Estimates from a network trained on simulations for possibly hypothetical materials (not calculations).

With ML-DFT (r2SCAN), we obtain for ordered Ga0.5Al0.5 [Cmcm] a Drude plasma energy ħΩ_p of 9.91 eV.
With ML-DFT (r2SCAN), we obtain for Li4Ba [P6_3/mmc] a Drude plasma energy ħΩ_p of 2.78 eV.
With ML-DFT (r2SCAN), we obtain for MgIn8Pb2 [I4/mmm] a Drude plasma energy ħΩ_p of 6.29 eV.
With ML-DFT (r2SCAN), we obtain for Lu4InN3 [P6_3/mmc] a Drude plasma energy ħΩ_p of 3.90 eV.